According to ML-r2SCAN and r2SCAN+rVV10, Bi2MgTe4 (I-4) has a highest polar longitudinal frequency of 246 cm-1.
At the ML-r2SCAN meta-GGA level, RaZr4As6O24 (R-3) shows a highest polar longitudinal frequency of 998 cm-1.
According to ML-r2SCAN meta-GGA, Ta2TiBaO8 (C2/m) has a highest polar longitudinal frequency of 914 cm-1.
According to ML-r2SCAN meta-GGA, KAlMo2O8 (P-3m1) has a highest polar longitudinal frequency of 1021 cm-1.
According to ML-r2SCAN meta-GGA, Ag3AsS4 (Pmn21) has a highest polar longitudinal frequency of 393 cm-1.
According to ML-r2SCAN meta-GGA, BaGa2B2O7 (Cmcm) has a highest polar longitudinal frequency of 1449 cm-1.
According to ML-r2SCAN+rVV10 and r2SCAN, Ba2CaIn2As4 (C2/m) has a highest polar longitudinal frequency of 246 cm-1.
According to ML-r2SCAN meta-GGA, CuNaSe (P63/mmc) has a highest polar longitudinal frequency of 228 cm-1.
At the ML-r2SCAN+rVV10 and r2SCAN level, K2MgZnP2 (Ibam) shows a highest polar longitudinal frequency of 344 cm-1.
According to ML-r2SCAN meta-GGA, SnZnRb2O4 (Pca21) has a highest polar longitudinal frequency of 713 cm-1.
According to ML-r2SCAN and r2SCAN+rVV10, WUSeO7 (Cm) has a highest polar longitudinal frequency of 967 cm-1.
According to ML-r2SCAN meta-GGA, WNiIn3Ti2O12 (P42/mnm) has a highest polar longitudinal frequency of 776 cm-1.
At the ML-r2SCAN meta-GGA level, RbAsF6 (R-3) shows a highest polar longitudinal frequency of 740 cm-1.
At the ML-r2SCAN meta-GGA level, CaZn2O3 (Imm2) shows a highest polar longitudinal frequency of 611 cm-1.
At the ML-r2SCAN+rVV10 and r2SCAN level, GaBa2LiS4 (P21/m) shows a highest polar longitudinal frequency of 451 cm-1.
At the ML-r2SCAN+U and HSE06 level, GaBF5 (C2/c) shows a highest polar longitudinal frequency of 1205 cm-1.
At the ML-r2SCAN meta-GGA level, MgB2C2 (Cmce) shows a highest polar longitudinal frequency of 1333 cm-1.
According to ML-PBEsol+U, Co2CaO4 (Fd-3m) has a highest polar longitudinal frequency of 686 cm-1.
According to ML-r2SCAN and r2SCAN+rVV10, BSiS3 (P-31m) has a highest polar longitudinal frequency of 830 cm-1.
At the ML-r2SCAN and r2SCAN+rVV10 level, AgZnBTeSe2 (P2/c) shows a highest polar longitudinal frequency of 702 cm-1.
According to ML-r2SCAN meta-GGA, IrMgNaH6 (P4/nmm) has a highest polar longitudinal frequency of 2107 cm-1.
At the ML-r2SCAN and HSE06 level, ZrMgLa2Se6 (P21/c) shows a highest polar longitudinal frequency of 279 cm-1.
At the ML-r2SCAN and r2SCAN+rVV10 level, Sb2OS2 (C2/m) shows a highest polar longitudinal frequency of 652 cm-1.
At the ML-r2SCAN and HSE06 level, CsRbTa2As4O16 (C2) shows a highest polar longitudinal frequency of 1009 cm-1.
At the ML-r2SCAN meta-GGA level, scheelite VErO4 shows a highest polar longitudinal frequency of 913 cm-1.
According to ML-r2SCAN and r2SCAN+rVV10, PbK3Cl5 (Pnma) has a highest polar longitudinal frequency of 232 cm-1.
At the ML-r2SCAN+rVV10 and r2SCAN level, HfGe2O2F8 (P-1) shows a highest polar longitudinal frequency of 935 cm-1.
According to ML-r2SCAN+U and HSE06, CaNb2O9P2 (Pnma) has a highest polar longitudinal frequency of 1212 cm-1.
At the ML-r2SCAN meta-GGA level, AgYBaS3 (P-4m2) shows a highest polar longitudinal frequency of 308 cm-1.
According to ML-r2SCAN+rVV10 and r2SCAN, InNa3P2 (Ibam) has a highest polar longitudinal frequency of 322 cm-1.
At the ML-r2SCAN+rVV10 and r2SCAN level, InZnLiSe3 (Cm) shows a highest polar longitudinal frequency of 387 cm-1.